Sn4BiAsS2 [P2/m, No. 10] by ML-r2SCAN+rVV10 => absorption of a small sphere in water (400 to 700 nm) 9.9 μm²/μm³
Cs2MoF5 [C2/c, No. 15] by ML-r2SCAN+rVV10 => largest atomic moment 1.64 μB